Estimated by a model fitted to DFT

| formula | space group | system | theory | remark | (+/0) defect level above the top of the valence band [eV] |
|---|---|---|---|---|---|
| bixbyite In2O3 | - | Be on the In site complexed with Ga on the In site (Be_In–Ga_In) | ML-predicted HSE | shallow levels aren't counted | 0.96 |
| wurtzite AlN | P6_3mc | As on the N site complexed with Ca on the Al site (As_N–Ca_Al) | ML-predicted HSE | shallow levels aren't counted | 1.6 |